LaTm3(BO3)4 (R32), neutral O vacancy, O-rich; ML-DFT-r2SCAN; energy of formation: 6.52 eV
Rb2PuO4 (I4/mmm); ML-DFT-r2SCAN; CBM effective mass: 3.4 mₑ